Estimates for ideal, clean interfaces

| compound | method | remark | work of separation [J/m²] |
|---|---|---|---|
| cubic LaH2(111)/rhombohedral PtTe(0001) interface | ML-r2SCAN+rVV10 | - | 1.98 |
| Pm-3m LuMg(111) on Pnnm InS(010) | ML-r2SCAN+rVV10 | this method failed a lab check: work of separation | 3.28 |
| M′-fergusonite-type YTaO4(010) with a Sr(001) overlayer | ML-r2SCAN+rVV10 | this method failed a lab check: a work of adhesion's change between two substrates | 0.87 |
| bcc Mo(111)/tetragonal TaMoN(001) interface | ML-r2SCAN+rVV10 | - | 2.52 |
| P63/mmc Zr2InN(0001) on Fm-3m Li2O(111) | ML-r2SCAN+rVV10 | this method failed a lab check: work of separation | 1.16 |
| cubic MgAu(110)/cubic ScAs(100) interface | ML-r2SCAN+rVV10 | - | 1.15 |
| cubic SrTiO3(110)/monoclinic HfSe3(001) interface | ML-r2SCAN+rVV10 | - | 0.34 |
| tetragonal YB4(100)/hexagonal NiSb(10-10) interface | ML-r2SCAN+rVV10 | - | 1.87 |